Estimates, from a fitted model

For each compound: ML-estimated formation enthalpy [eV/atom]; ML-estimated volume per atom [Å^3]; ML-estimated total thermal conductivity [W/(m K)]
C₃ClF₂ is -0.60, 14.6, 2.05
Tm0.2Hf0.8Br3.1 is -1.7, 32, 0.63
Si₀.₄Ti₀.₆N₀.₉₈ is -1.4, 9.8, 25.1
SrH₂O₂ is -2.0, 12.0, 8.1
Ge₁₈H₁₉ is 0.14, 17.6, 17.0
Cs₂SiH₆ is -0.24, 18.3, 1.16
Gd₂MnN₃ (gadolinium manganese nitride) is -1.4, 13.2, 5.2
Ti₂RuGe (titanium ruthenium germanide) is -0.68, 15.0, 9.0
Tl2S3 is -0.24, 26, 0.74
NaTlTe (sodium thallium telluride) (Pnma, No. 62) is -0.61, 31, 0.51
CuPS is -0.29, 17.5, 4.35
Y-Mg-Ga compound YMgGa₂ (Cmmm, No. 65) is -0.54, 21, 25.0
TeI₄O₁₂ is -0.47, 15.4, 1.52
Sr₂As₂O₇ is -2.4, 14.9, 2.22
Sm₆Tm₄O₁₅ (samarium thulium oxide) is -3.8, 14.7, 2.55
Ge3S8 is -0.35, 25, 3.24
Ta-Al compound Ta₃Al is -0.16, 17.4, 11.9
Li₉As₀.₃₁S₃.₆₉ is -1.4, 15.3, 4.41
Al-Mn-Gd compound Al₈Mn₄Gd is -0.34, 15.5, 14.4
Y₃Fe₂Ga₃O₁₂ (yttrium iron gallium oxide) is -2.8, 11.7, 5.9
Li₀.₃Na₀.₇H₂IO is -1.2, 18.2, 0.88
PrHg2 (P6/mmm) is -0.56, 25, 13.2
BiV is -0.03, 21, 7.2
Y₂GeMnO₆ (R3̄, No. 148) is -3.0, 11.8, 3.42
Gd-Pd compound GdPd₅ is -0.50, 17.1, 33.1
AgH2IO is -0.65, 17.7, 0.60
F₂GeS₄Sc₂ (Pnma, No. 62) is -2.2, 20, 2.72
KLu₇S₁₁ (potassium lutetium sulfide) is -2.2, 24, 2.33
SrH₂SO₅ is -2.0, 11.4, 1.35
Rb2LaAgBr6 is -1.9, 36, 0.351
Pr₂Co₂O₇ (praseodymium cobalt oxide) is -2.4, 11.5, 3.54
DyOF is -4.2, 13.2, 5.1